Task: estimate the ML-r2SCAN+rVV10 result for a bilayer of InTe₃ (remark: this method failed a lab check).
Answer: work of separation 0.363 J/m²

Q: What does ML-r2SCAN+rVV10 give for a bilayer of HfSe (remark: this method failed a lab check)?
A: The work of separation is 0.518 J/m².

Q: What does ML-r2SCAN+rVV10 give for bilayer LuSeBr (remark: this method failed a lab check)?
A: The work of separation is 0.224 J/m².

Q: What does ML-r2SCAN+rVV10 give for bilayer GeF(OH) (remark: this method failed a lab check)?
A: The work of separation is 0.397 J/m².

Task: estimate the ML-r2SCAN+rVV10 result for a bilayer of AsS₂Br₂ (remark: this method failed a lab check).
Answer: work of separation 0.208 J/m²

Q: What does ML-r2SCAN+rVV10 give for a bilayer of CrNiTeO₆ (remark: this method failed a lab check)?
A: The work of separation is 0.459 J/m².

Q: What does ML-r2SCAN+rVV10 give for a bilayer of GaPSe₃ (remark: this method failed a lab check)?
A: The work of separation is 0.259 J/m².

Task: estimate the ML-r2SCAN+rVV10 result for a bilayer of CrS₃ (remark: this method failed a lab check).
Answer: work of separation 0.326 J/m²